ML estimates for known or invented materials

According to ML-r²SCAN with HSE06 band edges, a Li-for-Zn substitution in Zn₄V₂O₉ in P2₁ (in the growth that favours it most) (remark: further charges may be stable) has a defect formation energy E^f for a mid-gap Fermi level of 0.55 eV. At the ML-r²SCAN+rVV10 level, PbS (100) with a TiB₂ (101̄2) overlayer (remark: this method failed a lab check) shows a work of separation of 2.39 J/m2. At the ML model of the study of adsorption in HSE06+D4 (starting from r²SCAN's structures) level, Zr₂Ir₃Si₄(110) in Cmce shows a HSE06+D4 adsorption energy of chlorine of -2.11 eV. According to ML-r²SCAN, MgSnS₃(0001) in R3̄ has an ionisation energy of 7.19 eV. At the ML-r²SCAN+rVV10 level, Ti (0001) on a La₂O₃ (0001) substrate (remark: this method failed a lab check) shows a work of separation of 2.07 J/m2. At the ML-r²SCAN level, SrZrV3In3TeO18 in C2/m shows a static ε_r of 14.5. At the ML-r²SCAN+rVV10 with HSE06 band edges level, an Au (110) contact to cubic GeTe (110) (remark: this method failed a lab check) shows a barrier height Φ_Bn of 0.38 eV. At the ML-r²SCAN+rVV10 with HSE06 band edges level, the tetragonal GeO₂ (100)/ZrGeO₄ (001) heterointerface shows a band offset VBM(GeO₂) − VBM(ZrGeO₄) of 0.17 eV. According to ML-r²SCAN, amorphous Co₄₄B₃₃Fe₁₆Ta₇ (remark: a learned potential made the glass; the modulus is about 15% above a fully relaxed glass's) has an E of 215 GPa. At the ML-r²SCAN level, Zr₂Ni₂Sn in P4/mbm shows an estimated band gap E_g of 0.00 eV. At the ML-RPBE level, the (001) surface of Y2MnPdO6 in P42/m shows a DFT-RPBE adsorption energy E_ads of O of 1.85 eV. According to ML-HSEsol, AgAu₄Cl₅ in C222₁ has an electronic dielectric constant of 4.15. According to ML-r²SCAN, VBeTi₄(101̄) in P2₁/m has a specific surface energy of 2.17 J/m2. According to ML-r²SCAN+rVV10, Fe(110) on NiSi2(111) (fluorite structure) (remark: this method failed a lab check) has a work of separation of 3.59 J/m2. At the ML-r²SCAN level, Y₉Hf₃Zn₁₆Co₈(011̄2) in R3m shows a work function of 3.44 eV. According to ML-r²SCAN, PdBe₄Si(210) in F4̄3m has a work function of 4.54 eV. At the ML-r²SCAN+rVV10 level, K₆CoSe₄ in P6₃mc (remark: without LO-TO splitting) shows a highest optical phonon frequency at Γ of 201 1/cm. At the ML-r²SCAN level, ZnBeSn₂N₄ in I4̄ shows an average linear thermal expansion coefficient at 300 K of 5.0 ×10⁻⁶ K⁻¹. According to ML-r²SCAN, Ba₂Y₂CuHfO₈ in Pnma has a hole mass of 6.5 m₀. At the ML-r²SCAN level, a solid solution of gold in copper at a temperature of 700 K shows a free energy change per solute atom on segregation from the bulk to grain boundaries of -0.32 eV. According to ML-r²SCAN, BaCu₂GeS₄ in P3₁21 has a Tr(κ_L)/3 of the isotopically pure material at 300 K (BTE, r2SCAN functional) of 1.95 W/m·K. At the ML-r²SCAN with HSE06 band edges level, ZrGe on AlP(001) (remark: this method failed a lab check) shows a barrier height Φ_Bn of 0.49 eV. According to ML-r²SCAN, Na4Y3ScS8 in R-3m has an effective mass of electrons of 0.68 m₀. At the ML-r²SCAN+rVV10 with HSE06 band edges level, the MgF₂ (100)/PbTe (100) heterointerface shows a band offset VBM(MgF₂) − VBM(PbTe) of -6.56 eV. According to ML-r²SCAN+rVV10, amorphous ZnO-In₂O₃-TiO₂ (24.1 mol% TiO₂ and 14.9 mol% In₂O₃, balance ZnO) (remark: a learned potential made the glass) has a formation energy per atom (E_form) of -2.08 eV/atom. At the ML-r²SCAN+U and HSE06 level, As₆CoO₈(SO₄)₂ in C2 shows a static ε_r of 7.0. According to ML-DD-RSH-CAM, O vacancy in FeSrCoO4 in Cmcm (remark: further charges may be stable) has a (+/0) donor level above the valence band of 2.79 eV. At the ML-r²SCAN+U+rVV10 level, Tl2MnGeCl6 in R-3 shows a hole mass of 1.17 m₀. According to ML-r²SCAN+rVV10, Hf₅Sn₄ in P6₃/mcm has an elastic shear modulus of 71 GPa. According to ML-r²SCAN, AlTlRhS3O8 in Imm2 has a B_0 of 45.3 GPa. At the ML-r²SCAN with hybrid band edges level, Ta₂Zr₂O₉ on a GaN substrate (remark: a learned potential made the glass; this method failed a lab check) shows a conduction band offset (Ta₂Zr₂O₉ relative to GaN) of 1.32 eV. At the ML-HSE06 level, an O interstitial in AlVO₄ in I4₁/a (remark: further charges may be stable) shows a (+/0) donor level above the valence band of 1.32 eV.